Neither calculated nor measured, every value below is a machine-learned model's estimate of what the named method would find. Some random noise has been added.

With ML-estimated r2SCAN+rVV10, the film-substrate work of separation (including relaxation, with the impurity remaining on the surface where it is more stable) for the Cu(111)-on-Y2O3(110) (bixbyite structure) interface carrying Mg impurities at 1.1e15 cm⁻² (remark: this method failed a lab check: a work of adhesion's change between two substrates) is 0.97 J/m².
Our ML-estimated r2SCAN estimate of the work of separation after relaxation for the Ag(111)/α-MoB-type MoB(110) stack with H at an areal density of 8.9 nm^-2 between the layers (remark: not checked against measurements) is 0.84 J/m².
For reference, the ML-estimated r2SCAN+rVV10 work of adhesion (energy per area to part the interface into relaxed surfaces, leaving the impurity where the energy is lower) for Ba(110) deposited over 5.1 atoms/nm² of F on Sc2O3(110) (bixbyite structure) (remark: this method failed a lab check: a work of adhesion's change between two substrates) is 1.2 J/m2.
The ML-estimated r2SCAN+rVV10 relaxed separation energy per unit area for an overlayer of Cu(111) on rhombohedral MoB2-type MoB2(10-14) with S at a dose of 4.3e14 cm^-2 at the buried interface (remark: this method has passed no lab check, and failed one on pairs that react) is about 1.4 J/m².
Modelling TiN(001) deposited over C at an areal density of 6.2 nm^-2 on ilmenite-type ZnTiO3(10-14) (remark: not checked against measurements) with ML-estimated r2SCAN, one finds that the work of adhesion (energy per area to part the interface into relaxed surfaces, leaving the impurity where the energy is lower) is about 1.1 J/m².
Checked the ML-estimated r2SCAN+rVV10 relaxed interfacial work of separation for Na(110) in contact with ruthenium diboride-type OsB2(110) across an interface containing an amount of N equivalent to 0.44 ML (remark: this method has passed no lab check, and failed one on pairs that react) and got 2.13 J/m².
The table lists the ML-estimated r2SCAN work of separation (relaxed separated slabs minus the joined interface, per unit area, with the impurity on its preferred side) for the NiAl(110)/MnP-type NiSi(111) interface after the addition of 0.39 ML of C (remark: not checked against measurements) as 2.58 J/m2.
In the case of Ni(111)/N-ended ε-Fe2N-type Ta2N(11-21) with F at 10.8 atoms per nm² between film and substrate (remark: this method has passed no lab check, and failed one on pairs that react), the work of separation from ML-estimated r2SCAN+rVV10 is 0.6 J/m².
The ML-estimated r2SCAN+rVV10 value of the interfacial work of separation for the Ru(0001)/tetragonal zirconia-type HfO2(001) interface after the addition of C at 9.2 atoms per nm² (remark: this method failed a lab check: a work of adhesion's change between two substrates) is about 1.27 J/m².
Property: relaxed separation work; system: Cr(110)/niobium monoxide-type NbO(110) with N at 0.83 monolayer coverage between film and substrate (remark: this method has passed no lab check, and failed one on pairs that react); ML-estimated r2SCAN+rVV10 value: 3.29 J/m².
ML-estimated r2SCAN interfacial work of separation (both surfaces relaxed, impurity retained by the one that binds it more strongly) for Pb(001) deposited over 7.6e14 O atoms per square centimetre on TaN-ended ε-TaN-type TaN(11-21) (remark: not checked against measurements): 0.2 J/m2.
With the ML-estimated r2SCAN functional, the relaxed work of separation (cost per unit area of detaching the film, with the impurity on the more favourable face) for Nb(110) on YF3(010) (β-YF3 structure) with N at a dose of 6.0e14 cm^-2 trapped beneath the film (remark: not checked against measurements) works out to about 0.8 J/m².
Estimated interfacial work of separation for the Sn(100)/CuAl2-type Ni2B(101) interface with Cl at an areal density of 8.8 nm^-2 (remark: this method has passed no lab check, and failed one on pairs that react) (ML-estimated r2SCAN+rVV10): 1.0 J/m2.
